Machine-learning estimates, not calculations

ML-predicted r2SCAN+rVV10 run on hexagonal AlB2(0001) on hexagonal WB2(10-12) finished: W_sep = 3.2 J/m²
ML-predicted r2SCAN+rVV10 run on defect chalcopyrite ZnIn2Te4(001) on post-perovskite CaPtO3(011) finished: W_sep = 1.3 J/m²